Estimates, from a fitted model

Columns: ML-estimated band gap [eV]; ML-estimated compression modulus [GPa]
AlF2.8Br0.2 | 8.9 56
Na2 P1 | 1.1 29.3
Mn1 O2 Sn1 | 2.0 61
Na1 S6 Sb2 Sm1 | 1.6 36.9
Ba2Cr0.1Ti0.9S4 | 1.5 39.7
Nd0.8La0.2CoO2.985 | 0.9 174
Ge4 S3 Sb6 | 0.80 32.2
Al1 As2 Li3 | 1.9 44.4
Al0.01In0.99As | 0.41 58
NaBi0.3Mo1.7O6 | 2.9 55
Bi4 Rb1 Te6 | 0.20 30.5
Ag2 O4 Sn1 Sr1 | 2.2 92
Al2 Na2 S6 Sn1 | 2.9 23.3
Au2 Ba1 Se2 | 2.2 32.3
Ag2 Eu1 Se4 Si1 | 2.0 43.5
Ag7 Mo2 O12 Sr1 Tl3 | 2.3 55
Ca3.1Pr0.9Bi3 | 0.23 41.4
Tl0.05Na0.95B3P2S10 | 3.4 19.3
Hf0.05Zr0.95Fe0.17Se2 | 0.40 51
Cu0.65Al0.615Ge0.375S1.96Se0.04 | 2.5 65
Ag1 As1 O4 Rb2 (P-1) | 3.0 34.4
Bi2Te2.9S0.1 | 0.19 35.0
Cs1 Cu3 S4 Ti1 | 2.1 39.9
O1 P1 Ta1 | 1.0 219